Estimates, from a fitted model

For each compound: ML-estimated volume per atom [Å³]; ML-estimated formation enthalpy [eV/atom]; ML-estimated Young's modulus [gigapascals]; ML-estimated melting temperature [K]
SrCa$_{0.9}$Zn$_{0.1}$GaGeN | 21.2 -0.74 97 1400
K$_8$Zn$_2$S$_3$N$_2$O$_{12}$ | 16.03 -1.77 45.6 1000
KS$_4$ | 26.9 -0.51 17.0 500
Mg$_{0.46}$Be$_{0.54}$O | 8.14 -3.13 315 2400
Sm$_3$Pd$_4$Pb$_4$ | 22.8 -0.76 78 1300
CsBTeF$_6$ | 18.30 -2.57 18.2 570
ZrNiGa | 15.72 -0.70 205 1500
Li3As11 | 22.1 -0.23 47.1 810
LiCu$_4$As$_3$O$_{12}$ | 11.74 -1.31 94 1200
Rb$_2$Mn$_3$Fe$_6$I$_2$O$_{20}$ | 13.70 -1.63 92 1300
Yb$_7$Fe$_4$P$_{12}$S (No. 83) | 17.62 -1.09 137 1600
HgSnCl$_6$ | 27.4 -1.00 19.2 500
Mg$_2$InClO$_3$ | 13.49 -2.45 129 1900
ClH$_4$ZnPO$_4$·H$_2$O | 10.84 -1.35 33.4 570
NaBrS4 | 25.8 -0.49 15.9 470
KMoO$_2$F$_3$ | 15.74 -2.54 33.9 690